Machine-learning estimates, not calculations

Within surrogate r2SCAN+rVV10, the InGaN2 (110) (Pmc2_1) [wurtzite (10-10)]/PbSb2O6 (10-11) (P-31m) interface is found to have an interface separation energy of 1.24 J/m².
Within surrogate r2SCAN+rVV10, the Pd3Te2 (010) (Cmcm)/Si (110) (Fd-3m) interface (remark: this method failed a lab check: work of separation) is found to have an interface separation energy of 2.09 J/m².
the InNbO4 (110) (P2/c)/Ba4As2O (001) (I4/mmm) interface was studied in surrogate r2SCAN+rVV10, where its interface separation energy equals 1.74 J/m².
the Sc2C (01-11) (P-3m1)/Nb (110) (Im-3m) interface was studied in surrogate r2SCAN+rVV10, where its interface separation energy equals 2.99 J/m².
Within surrogate r2SCAN+rVV10, the La2Si2O7 (001) (P2_1/c)/CaGeN2 (101) (I-42d) interface is found to have an interface separation energy of 2.1 J/m².
Within surrogate r2SCAN+rVV10, Pb(111) on N-ended Ta2N(−12−11) (ε-Fe2N structure) (remark: this method has passed no lab check, and failed one on pairs that react) is found to have a work of interfacial separation per unit area of 1.53 J/m².
Within surrogate r2SCAN+rVV10, the C (0001) (P6_3/mmc)/CsICl2 (10-11) (R-3m) interface (remark: this method failed a lab check: work of separation) is found to have an interface separation energy of 0.25 J/m².
Within surrogate r2SCAN+rVV10, the Cu3NbS4 (100) (P-43m)/LiF (100) (Fm-3m) interface is found to have an interface separation energy of 0.42 J/m².
Within surrogate r2SCAN+rVV10, Fm-3m Co(110) on R-3m CdCN2(01-12) (remark: this method failed a lab check: work of separation) is found to have an interface separation energy of 1.23 J/m².
the BaCO3 (100) (Pnma)/InGaN2 (100) (Pmc2_1) [wurtzite (11-20)] interface was studied in surrogate r2SCAN+rVV10, where its interface separation energy equals 0.82 J/m².
Within surrogate r2SCAN+rVV10, the MgCu2 (110) (Fd-3m)/CsPbBr3 (110) (Pm-3m) interface (remark: this method failed a lab check: work of separation) is found to have an interface separation energy of 0.8 J/m².
Within surrogate r2SCAN+rVV10, Im-3m Fe(110) on P63/mcm Hf5Ge3(10-10) is found to have an interface separation energy of 4.25 J/m².
P63/mcm Ta5N6(0001) on P63/mmc Cd(0001) was studied in surrogate r2SCAN+rVV10, where its interface separation energy equals 1.91 J/m².
Within surrogate r2SCAN+rVV10, the Rh (100) (Fm-3m)/NiSi2 (111) (Fm-3m) interface is found to have an interface separation energy of 4.63 J/m².
the Ti (10-10) (P6_3/mmc)/InGaSb2 (001) (P-4m2) [zincblende (100)] interface was studied in surrogate r2SCAN+rVV10 (remark: this method failed a lab check: work of separation), where its interface separation energy equals 3.34 J/m².
Within surrogate r2SCAN+rVV10, Pm-3m MgAu(111) on I4/mcm W2B(001) is found to have an interface separation energy of 3.02 J/m².